Mg2PaS6Tl3 (101) (space group C2/m) / ML-DFT-r2SCAN / surface energy: 0.31 J m⁻²
IrO2(110)/monolayer ZrNCl junction / ML-r2SCAN+rVV10 with HSE06 band edges (remark: this method failed a lab check) / n-type Schottky barrier height: 1.24 eV
K2SnTe4Zr (space group P2/c), V_Sn defect, at the defect's most favorable μ limit / ML-r2SCAN+rVV10 with HSE06 band edges (remark: further charges may be stable) / formation energy with the Fermi level at midgap: -0.02 eV
Ag4CaO12W3 (space group P2/c) / ML-DFT-r2SCAN / electron effective mass m*: 1.66 mₑ
Ba3Ca3F2Sc4 (space group R-3) / ML-DFT-HSE06 / predicted energy gap: 0.00 eV
CaO8S2Zn (space group P2_1/c) / ML-DFT-r2SCAN / G-modulus: 34.3 GPa
As8O45Re8 (space group R-3) / ML-DFT-HSE06 / predicted energy gap: 1.30 eV
YPt2/O-terminated diamond(111) / ML-DFT-r2SCAN / interface energy per unit area: -3.37 J m⁻²
Hf2NRe2Zr2 (space group Fd-3m) / ML-DFT-r2SCAN / predicted energy gap: 0.00 eV
Ag3Nb8O12Pb2S4 (space group P-1) / ML-DFT-r2SCAN / E_f: -1.98 eV per atom
SrAg2TiS4 (space group I222) / ML-DFT-r2SCAN / static relative permittivity: 17.6
amorphous Ag78Zr13Ga9 oxide / ML-r2SCAN+rVV10 (remark: a learned potential made the glass) / material density: 7.08 g/cm³